Approximate values from a learned model for possibly hypothetical materials (not simulated directly):

We ran ML-r2SCAN on the Au₆Y₅La(100) surface (space group Cmmm) and found that its surface energy per unit area is 1.05 J/m².

When the Pb₂Nb₄C₃(0001) surface (space group P3̄m1) is calculated with ML-r2SCAN, the surface energy per unit area is 0.13 J/m².

When the (11-21) surface of Ba6La4Cu3Si15Sb2 (space group P6/mmm) is calculated with ML-r2SCAN+rVV10, the surface energy per unit area is 1.01 J/m².

When the (10-1) surface of NbCoSi6B41 (space group P21) is calculated with ML-r2SCAN, the surface energy per unit area is 2.27 J/m².

We ran ML-r2SCAN on the Zr₄P₂O₁₃(112̄1) surface (space group P6̄m2) and found that its surface energy per unit area is 0.97 J/m².

When the SnCd₂Rh₂(110) surface (space group Cmcm) is calculated with ML-r2SCAN, the surface energy per unit area is 1.12 J/m².

We ran ML-r2SCAN on the Al₂RhMn(001) surface (space group I4/mmm) and found that its surface energy per unit area is 1.91 J/m².

When the RhBa₅(010) surface (space group Pmma) is calculated with ML-r2SCAN, the surface energy per unit area is 0.29 J/m².

We ran ML-r2SCAN+rVV10 on the (11-20) surface of La3Ti4Nb2Cu3Sb10 (space group P3m1) and found that its surface energy per unit area is 1.18 J/m².

We ran ML-r2SCAN on the (110) surface of Ti6IrIn (space group Pm-3) and found that its surface energy per unit area is 2.02 J/m².

We ran ML-r2SCAN on the Ru₂CuTi(331) surface (space group Fm3̄m) and found that its surface energy per unit area is 2.40 J/m².

We ran ML-r2SCAN on the Zr₃Ge₂Zn(131) surface (space group Cmmm) and found that its surface energy per unit area is 1.53 J/m².

When the La₂Po₂O₇(331) surface (space group Fd3̄m) is calculated with ML-r2SCAN, the surface energy per unit area is 0.61 J/m².

We ran ML-r2SCAN on the (001) surface of Rh5Ge3 (space group Pbam) and found that its surface energy per unit area is 1.73 J/m².

When the Ta₃Si₃BiSbO₂(310) surface (space group Pm3̄m) is calculated with ML-r2SCAN+rVV10, the surface energy per unit area is 0.52 J/m².

We ran ML-PBEsol on the (110) surface of BaRh2Sb2 (space group I4/mmm) and found that its surface energy per unit area is 0.72 J/m².